Crystal, Space group, Method, Result
trigonal strontium boroarsenate(10-10) surface, "P3_121, #152", ML-r2SCAN meta-GGA, ionization potential 7.38 eV
Ca5SnSe6, C2/m, ML-r2SCAN+rVV10, formation energy -2.00 eV per atom